Rough figures, taken from calculations and perturbed at random

1. monoclinic hafnium(IV) oxide [P2$_{1}$/c], complex formed by a substitutional tungsten impurity at the hafnium site and a substitutional tin impurity at the hafnium site: approximate HSE06 (3-/2-) thermodynamic transition level above the valence band edge 5.52 eV
2. 4H-SiC [P63mc], Cl on C's site next to a vacancy of Si: approximate HSE06 (+/2+) thermodynamic transition level above the valence band edge 0.9 eV
3. monoclinic zirconium(IV) oxide [P2$_{1}$/c], complex formed by a substitutional titanium impurity at the zirconium site and a substitutional lanthanum impurity at the zirconium site: approximate HSE06 (remark: the host may rearrange around La_Zr–Ti_Zr(+1); the host may rearrange around La_Zr–Ti_Zr(+2)) (+/2+) thermodynamic transition level above the valence band edge 0.33 eV
4. quartz-type germanium(IV) oxide, substitutional aluminum impurity at the germanium site: approximate HSE06 (-/0) thermodynamic transition level above the valence band edge 1.83 eV
5. cubic scandium sesquioxide, complex formed by a vacancy on the scandium sublattice and a substitutional nitrogen impurity at the oxygen site: approximate HSE06 (0/+) thermodynamic transition level above the valence band edge 2.16 eV
6. wurtzite gallium mononitride, complex formed by the nitrogen self-interstitial and a substitutional arsenic impurity at the nitrogen site: approximate HSE06 (remark: As_N–N_i(-1) is lower with its parts further apart) (-/0) thermodynamic transition level above the valence band edge 2.13 eV
7. HfZrO4 [Pc], F on O's site next to a vacancy of O, an ordered alloy: approximate HSE06 (0/+) thermodynamic transition level above the valence band edge 5.03 eV
8. rhombohedral LaAlO3 [R-3c], Ca on La's site next to Ca on La's site: approximate HSE06 (-/0) thermodynamic transition level above the valence band edge 0.75 eV
9. diamond cubic elemental silicon, complex formed by substitutional zinc and substitutional tin: approximate HSE06 (-/0) thermodynamic transition level above the valence band edge 0.26 eV
10. HfSiO4 [I41/amd], N on O's site next to a vacancy of O: approximate HSE06 (-/+) thermodynamic transition level above the valence band edge 3.63 eV
11. alpha-quartz silicon(IV) oxide [P3$_{2}$21], complex formed by a copper interstitial and a substitutional carbon impurity at the silicon site: approximate HSE06 (remark: C_Si–Cu_i can rearrange into a lower defect) (0/+) thermodynamic transition level above the valence band edge 5.14 eV